Approximate values from a learned model for materials that may not exist (not first-principles results).

silver subfluoride (10-10) (P-3m1)/neodymium gallate (110) (Pnma) contact by ML-r2SCAN+rVV10 with HSE06 band edges (remark: this method failed a lab check; 4f levels left out) -> n-type barrier height 3.3 eV
Pm-3m RuAl(100) on Aea2 Si2CN4(100) by ML-r2SCAN+rVV10 with HSE06 band edges (remark: this method failed a lab check) -> n-type barrier height 3.2 eV
scandium diboride (0001) (P6/mmm)/gallium nitride (0001)A (P6_3mc) contact by ML-r2SCAN+rVV10 with HSE06 band edges (remark: this method failed a lab check) -> n-type barrier height 1.3 eV
Ti2AlC(0001) (P6_3/mmc)/zinc metasilicate (100) (C2/c) contact by ML-r2SCAN+rVV10 with HSE06 band edges (remark: this method failed a lab check) -> n-type barrier height 0.4 eV
Cu3Au(111) (Pm-3m)/alumina(01-12) (R-3c) contact by ML-r2SCAN+rVV10 with HSE06 band edges (remark: this method failed a lab check) -> n-type barrier height 4.1 eV
pentavanadium trisilicide (100) (I4/mcm)/silicon diselenide (010) (Ibam) contact by ML-r2SCAN+rVV10 with HSE06 band edges (remark: this method failed a lab check) -> n-type barrier height 1.2 eV
zinc(0001) (P6_3/mmc)/germanium dioxide (101) (P4_2/mnm) contact by ML-r2SCAN+rVV10 with HSE06 band edges (remark: this method failed a lab check) -> n-type barrier height 0.2 eV
zirconium disilicide (010) (Cmcm)/magnesium pyrovanadate (001) (P-1) contact by ML-r2SCAN+rVV10 with HSE06 band edges (remark: this method failed a lab check) -> n-type barrier height 0.4 eV
titanium diantimonide (110) (I4/mcm)/aluminum antimonide (110) (F-43m) contact by ML-r2SCAN+rVV10 with HSE06 band edges (remark: this method failed a lab check) -> n-type barrier height 0.9 eV
osmium(10-10) (P6_3/mmc)/barium stannate (100) (Pm-3m) contact by ML-r2SCAN+rVV10 with HSE06 band edges (remark: this method failed a lab check) -> n-type barrier height -0.2 eV
Ru4Si3(010) (Pnma)/SrSi6N8(100) (Imm2) contact by ML-r2SCAN+rVV10 with HSE06 band edges (remark: this method failed a lab check) -> n-type barrier height 2.0 eV
PdCu3(111) (Pm-3m)/manganese(II) oxide (100) (Fm-3m) contact by ML-r2SCAN+rVV10 with HSE06 band edges (remark: this method failed a lab check) -> n-type barrier height 1.5 eV
P-3m1 SiTe2(10-10) on R-3c InF3(01-12) by ML-r2SCAN+rVV10 with HSE06 band edges (remark: this method failed a lab check) -> n-type barrier height 1.0 eV
P63/mmc Mg(0001) on P4/nmm LaCuOSe(101) by ML-r2SCAN+rVV10 with HSE06 band edges (remark: this method failed a lab check) -> n-type barrier height 1.2 eV
tungsten disilicide (001) (I4/mmm)/yttrium platinum antimonide (110) (F-43m) contact by ML-r2SCAN+rVV10 with HSE06 band edges (remark: this method failed a lab check) -> n-type barrier height 0.7 eV
Fm-3m NdTe(100) on I-42m Ag2BaGeS4(001) by ML-r2SCAN+rVV10 with HSE06 band edges (remark: this method failed a lab check; 4f levels left out) -> n-type barrier height 0.1 eV
Fm-3m Co(111) on R3m KBrO3(11-20) by ML-r2SCAN+rVV10 with HSE06 band edges (remark: this method failed a lab check) -> n-type barrier height 1.8 eV
PaAs(100) (Fm-3m)/germanium telluride (11-20) (R3m) contact by ML-r2SCAN+rVV10 with HSE06 band edges (remark: this method failed a lab check) -> n-type barrier height 0.4 eV
chrome carbide (001) (Pnma)/CaGeN2(101) (I-42d) contact by ML-r2SCAN+rVV10 with HSE06 band edges (remark: this method failed a lab check) -> n-type barrier height 1.7 eV
zirconium disilicide (010) (Cmcm)/HfGeTe4(010) (Cmc2_1) contact by ML-r2SCAN+rVV10 with HSE06 band edges (remark: this method failed a lab check) -> n-type barrier height 0.3 eV
NbRu(101) (P4/mmm)/strontium selenide (100) (Fm-3m) contact by ML-r2SCAN+rVV10 with HSE06 band edges (remark: this method failed a lab check) -> n-type barrier height 0.5 eV
niobium nitride (100) (Fm-3m)/magnesium fluoride (110) (P4_2/mnm) contact by ML-r2SCAN+rVV10 with HSE06 band edges (remark: this method failed a lab check) -> n-type barrier height 1.9 eV
palladium silicide (10-10) (P-62m)/zinc sulfide (110) (F-43m) contact by ML-r2SCAN+rVV10 with HSE06 band edges (remark: this method failed a lab check) -> n-type barrier height 1.6 eV
Co2MnSn(100) (Fm-3m)/aluminum nitride (10-10) (P6_3mc) contact by ML-r2SCAN+rVV10 with HSE06 band edges (remark: this method failed a lab check) -> n-type barrier height 3.0 eV
vanadium(111) (Im-3m)/indium niobate (110) (P2/c) contact by ML-r2SCAN+rVV10 with HSE06 band edges (remark: this method failed a lab check) -> n-type barrier height 0.7 eV
R3m NiS(11-20) on Fm-3m SnTe(110) by ML-r2SCAN+rVV10 with HSE06 band edges (remark: this method failed a lab check) -> n-type barrier height 0.5 eV
thallium(0001) (P6_3/mmc)/calcium monophosphide (10-10) (P-62m) contact by ML-r2SCAN+rVV10 with HSE06 band edges (remark: this method failed a lab check) -> n-type barrier height 0.4 eV
titanium diboride (0001) (P6/mmm)/zinc sulfide (0001)A (P6_3mc) contact, lattice match 3 by ML-r2SCAN+rVV10 with HSE06 band edges (remark: this method failed a lab check) -> n-type barrier height 1.4 eV
zirconium disilicide (010) (Cmcm)/barium fluoride (111) (Fm-3m) contact, lattice match 3 by ML-r2SCAN+rVV10 with HSE06 band edges (remark: this method failed a lab check) -> n-type barrier height 1.7 eV
carbon(0001) (P6_3/mmc)/silver aluminum sulfide (101) (I-42d) contact by ML-r2SCAN+rVV10 with HSE06 band edges (remark: this method failed a lab check) -> n-type barrier height 1.2 eV
MgPd(110) (Pm-3m)/germanium dioxide (100) (P4_2/mnm) contact by ML-r2SCAN+rVV10 with HSE06 band edges (remark: this method failed a lab check) -> n-type barrier height 0.0 eV
ruthenium aluminide (110) (Pm-3m)/zinc phosphide (001) (P4_2/nmc) contact by ML-r2SCAN+rVV10 with HSE06 band edges (remark: this method failed a lab check) -> n-type barrier height 0.8 eV